# Surrogate-model predictions for known or invented materials (not calculations)

Sc3Ir2Sn3 (space group P-62m) by ML-DFT-r2SCAN => ⟨ε_2^inter⟩ (800–2500 nm) 45
Zr₄Ti₄Sb₄Se₃S (space group #164) by ML-DFT-r2SCAN => ⟨ε_2^inter⟩ (800–2500 nm) 35
Rb2Zn25Sn3Au12 (space group R3m) by ML-DFT-r2SCAN => ⟨ε_2^inter⟩ (800–2500 nm) 61
Tm2Sr (space group P63/mmc) by ML-DFT-r2SCAN => ⟨ε_2^inter⟩ (800–2500 nm) 27
La₃AlSe₂ (space group #71) by ML-r2SCAN+rVV10 => ⟨ε_2^inter⟩ (800–2500 nm) 23
LaMg₇Al₅ (space group #44) by ML-DFT-r2SCAN => ⟨ε_2^inter⟩ (800–2500 nm) 71
YSc₂Zn₆FeAg₃ (space group #129) by ML-DFT-r2SCAN => ⟨ε_2^inter⟩ (800–2500 nm) 43
Bi₂BeSi₂ (space group #12) by ML-DFT-r2SCAN => ⟨ε_2^inter⟩ (800–2500 nm) 16
Nb3Al7Ga8Te2 (space group C2) by ML-DFT-r2SCAN => ⟨ε_2^inter⟩ (800–2500 nm) 27
Ni₃Mo₂Pd (space group #123) by ML-DFT-r2SCAN => ⟨ε_2^inter⟩ (800–2500 nm) 66
CaCu4Si2 (space group P2/m) by ML-DFT-r2SCAN => ⟨ε_2^inter⟩ (800–2500 nm) 24
Zr₈Pd₃Rh (space group #123) by ML-DFT-r2SCAN => ⟨ε_2^inter⟩ (800–2500 nm) 39